A fitted model's guesses for real and hypothetical materials:

When a-SnGaTeS (atomic ratio Sn:Ga:Te:S = 21:9:51:19) is calculated with ML-r2SCAN+rVV10 (remark: a learned potential made the glass), the density is 5.33 g/cm³.

We ran ML-r2SCAN+rVV10 on amorphous Hf93Sc7 oxynitride with 39% N (remark: a learned potential made the glass) and found that its density is 9.65 g/cm³.

When a-Hf₂₅.₃Ti₄.₃Zr₃.₇O₆₆.₇ is calculated with ML-r2SCAN+rVV10 (remark: a learned potential made the glass), the density is 8.43 g/cm³.

When a-MgFeZr (atomic ratio Mg:Fe:Zr = 54:26:20) is calculated with ML-r2SCAN meta-GGA (remark: a learned potential made the glass), the density is 3.82 g/cm³.

We ran ML-r2SCAN+rVV10 on a-Zr₂₇.₇Mg₁₃.₇O₃₇.₅N₂₁.₁ (remark: a learned potential made the glass) and found that its density is 4.88 g/cm³.

We ran ML-r2SCAN+rVV10 on a-Si₂₄.₃La₄.₆W₃.₉O₆₇.₂ (remark: a learned potential made the glass) and found that its density is 3.41 g/cm³.

When a-AsSbSe (atomic ratio As:Sb:Se = 31:32:37) is calculated with ML-r2SCAN+rVV10 (remark: a learned potential made the glass), the density is 5.21 g/cm³.

When a-NiPtCaB (atomic ratio Ni:Pt:Ca:B = 50:28:7:15) is calculated with ML-r2SCAN meta-GGA (remark: a learned potential made the glass), the density is 11.79 g/cm³.